Properties predicted by machine learning for possibly hypothetical materials (not calculations).

ML-HSE06 run on monoclinic InGeO2(PO4) (No. 5) finished: predicted least direct gap = 4.82 eV
ML-r²SCAN+rVV10 run on cubic Ag2PdF6 (No. 225) finished: predicted least direct gap = 1.48 eV
ML-r²SCAN+U run on rhombohedral CaTiMn(PO4)3 (No. 161) finished: predicted least direct gap = 1.01 eV
ML-HSE06 run on CuZnCdTeO6 (Ibca) finished: predicted least direct gap = 3.24 eV
ML-HSE06 run on triclinic C18H13N3O3 (No. 2) finished: predicted least direct gap = 3.02 eV
ML-HSE06 run on trigonal C10H4F2N4S4 (No. 157) finished: predicted least direct gap = 1.85 eV
ML-HSE06 run on HgCd2Te2S (Cmc21) finished: predicted least direct gap = 1.15 eV
ML-r2SCAN run on tetragonal Lu2CuBi3Cl16 (No. 91) finished: predicted least direct gap = 2.33 eV
ML-r²SCAN+rVV10 run on monoclinic Sc2SnO4 (No. 14) finished: predicted least direct gap = 2.36 eV
ML-r2SCAN run on tetragonal BeAl2GeN4 (No. 82) finished: predicted least direct gap = 4.04 eV
ML-HSE06+D3 run on tetragonal DyPoF (No. 129) (remark: 4f levels left out) finished: predicted least direct gap = 1.10 eV
ML-r²SCAN+rVV10 run on rhombohedral BiAlTe2 (No. 160) finished: predicted least direct gap = 0.66 eV